Compound; Method; Remark; Valence band lineup (SrZr0.5Hf0.5O3 measured from K0.5Ag0.5Nb0.75Sb0.25O3) [eV]
SrZr0.5Hf0.5O3/K0.5Ag0.5Nb0.75Sb0.25O3 on SrSnO3(001); an ML model of a dielectric-dependent hybrid + SOC; this method failed a lab check; -0.60